Surrogate-model predictions

Formula, Functional, Work per unit area to separate the interface into two free surfaces [J m-2]
Cmcm TaB (001)/Cmcm NiB (010), ML-predicted r2SCAN+rVV10, 4.08